ML-r2SCAN+rVV10 gives the germanium–tellurium anti-site defect pair in Zn2GeTe4 (space group I-4) (charge: 0) an energy required to interchange two atoms on nearby lattice sites of 2.4 eV. ML-r2SCAN meta-GGA gives Cu3SbI2Se2 (space group Cmm2) (temperature: 300) a directionally averaged lattice thermal conductivity κl at 300 K for a monoisotopic composition (Peierls–Boltzmann equation, r2SCAN) of 1.0 W m-1 K-1.